Values estimated by a neural network for possibly hypothetical materials (not first-principles results):

the amorphous Sc₂Si₂O₇/single-layer WSe₂ heterojunction was studied in ML-r2SCAN with hybrid band edges (remark: a learned potential made the glass; this method failed a lab check), where its electron barrier equals 1.8 eV.
the amorphous Al₀.₅Ga₀.₅O₁.₀₉N₀.₂₇/AlGaAs₂ heterojunction was studied in ML-r2SCAN with hybrid band edges (remark: a learned potential made the glass; this method failed a lab check), where its electron barrier equals 0.0 eV.
Within ML-r2SCAN with hybrid band edges, the amorphous Hf₀.₆Y₀.₄O₁.₈/4H-SiC heterojunction (remark: a learned potential made the glass; this method failed a lab check) is found to have an electron barrier of 0.6 eV.
Within ML-r2SCAN with hybrid band edges, amorphous Nd0.5Sc0.5O1.09N0.27 on monolayer MoSe2 (remark: a learned potential made the glass; this method failed a lab check; 4f levels left out) is found to have an electron barrier of 2.6 eV.
amorphous Pr0.8Hf0.2O1.6 on SiGe was studied in ML-r2SCAN with hybrid band edges (remark: a learned potential made the glass; this method failed a lab check; 4f levels left out), where its electron barrier equals 2.1 eV.
Within ML-r2SCAN with hybrid band edges, the amorphous Ge₀.₇Zr₀.₃O₂/single-layer MoS₂ heterojunction (remark: a learned potential made the glass; this method failed a lab check) is found to have an electron barrier of 1.2 eV.
Within ML-r2SCAN with hybrid band edges, the amorphous Pr₀.₈Zr₀.₂O₁.₆/GaN heterojunction (remark: a learned potential made the glass; this method failed a lab check; 4f levels left out) is found to have an electron barrier of 1.6 eV.
amorphous Sc0.9Dy0.1O1.5 on GaN was studied in ML-r2SCAN with hybrid band edges (remark: a learned potential made the glass; this method failed a lab check; 4f levels left out), where its electron barrier equals 1.7 eV.
the amorphous Y₀.₇Hf₀.₃O₁.₆₅/GaSb heterojunction was studied in ML-r2SCAN with hybrid band edges (remark: a learned potential made the glass; this method failed a lab check), where its electron barrier equals 2.2 eV.
the amorphous Ba₀.₈Ga₀.₂O₁.₁/single-layer MoS₂ heterojunction was studied in ML-r2SCAN with hybrid band edges (remark: a learned potential made the glass; this method failed a lab check), where its electron barrier equals 3.0 eV.
Within ML-r2SCAN with hybrid band edges, the amorphous Zr₀.₇Si₀.₃O₁.₄₅N₀.₃₆/InP heterojunction (remark: a learned potential made the glass; this method failed a lab check) is found to have an electron barrier of 2.1 eV.
Within ML-r2SCAN with hybrid band edges, the amorphous La₀.₆P₀.₄O₁.₅/InGaAs₂ heterojunction (remark: a learned potential made the glass; this method failed a lab check) is found to have an electron barrier of 3.6 eV.